# Values estimated by a neural network

When rhombohedral Cr₆US₈ in #148 is calculated with ML-DFT (r2SCAN), the shear modulus is 41 GPa. When triclinic Na₄Ni₅O₁₀ in #2 is calculated with ML-r2SCAN+U, the estimated band gap is 0.7 eV. We ran ML-DFT (r2SCAN) on a (112) slab of tetragonal Cs₃BeH₅ in #140 (from the bulk band edges) and found that its ionization potential is 3.1 eV. We ran ML-r2SCAN+rVV10 on monoclinic HgCe₂Br₆ in #15 and found that its energy of formation is -1.9 eV per atom. We ran ML-r2SCAN+rVV10 on non-crystalline Ag₀.₅₆C₀.₃₈H₀.₀₆ (2.323 g/cm3) (remark: a learned potential made the glass) and found that its formation energy is 0.3 eV/atom. When Ge at infinite dilution in tetragonal iridium in #139 is calculated with ML-DFT (r2SCAN), the heat of solution from its element is 0.6 eV. When Sn2TiVO6 in I4/mmm is calculated with ML-r2SCAN+U and HSE06, the static permittivity is 88. When orthorhombic Rb₂LiTiAl₃Sb₈ in #72 is calculated with ML-r2SCAN+rVV10, the mean electron mass is 1.0 electron masses. When Rh at infinite dilution in tetragonal bismuth in #139 is calculated with ML-DFT (r2SCAN), the heat of solution from its element is 0.7 eV. When tetragonal PtCuZn₂ in #139 is calculated with ML-DFT (r2SCAN), the energy of formation is -0.4 eV per atom. We ran ML-DFT (PBEsol) on tetragonal NpFe₄Ga₈ in #139 and found that its resistivity at 300 K is 56 μΩ cm. We ran ML-r2SCAN with HSE06 band edges on the interface between ErPt₂ and CdZnTe₂(001) (remark: this method failed a lab check; 4f levels left out) and found that its electron barrier is 0.5 eV. When Rb3Ta3Si2O13 in P-62m is calculated with ML-DFT (r2SCAN), the bulk modulus is 135 GPa. When TaVO4 in I41md is calculated with ML-HSE06, on the structure from r2SCAN+U, the electronic permittivity is 5.1. We ran ML-DFT (r2SCAN) on a-Co₀.₇₂Fe₀.₂B₀.₀₈ (remark: a learned potential made the glass) and found that its density is 8.4 g/cm³. When amorphous Si68La32 oxide is calculated with an ML model of a learned potential, the density is 3.6 g/cm³. When non-crystalline silicon aluminum oxynitride (Si₀.₉₆Al₀.₀₄O₀.₂₅₃N₁.₁₅₁) is calculated with ML-r2SCAN+rVV10 (remark: a learned potential made the glass), the Young's modulus is 231 GPa. When Sc22Ga3AsP6S12 in C2/m is calculated with ML-DFT (r2SCAN), the shear modulus is 64 GPa. We ran an ML model of a dielectric-dependent hybrid+SOC on the KTaO₃/YGa₀.₂₅Lu₀.₇₅O₃ heterojunction, coherently strained to (001)-oriented BiInO₃ (remark: this method failed a lab check) and found that its hole barrier from the first layer into the second is -0.2 eV. When the C–Ti antisite pair in tetragonal Hf₅TiC₆ in #123 (charge: 0) is calculated with ML-DFT (r2SCAN), the energy to exchange two nearby atoms is 11.8 eV. We ran ML-DFT (r2SCAN) on (Ba,Eu)Ox-inserted amorphous SiO₂/HfO₂ (inserted cations: 50% Ba, 50% Eu) (remark: a learned potential made the glass; this method failed a lab check; the HfO2 is largely crystalline) and found that its threshold shift is -0.97 V. We ran ML-r2SCAN+rVV10 on monoclinic PdCrSe₄ in #12 and found that its shear modulus is 19 GPa. We ran ML-DFT (r2SCAN) on Pt and Sn on each other's sites in Er6Sn9RuPt2 in R-3m (charge: 0) and found that its energy to exchange two nearby atoms is 1.3 eV. When the Pd(110)/1L Bi₂Se₃ junction is calculated with ML-r2SCAN+rVV10, the unrelaxed work of separation is 2.3 J/m².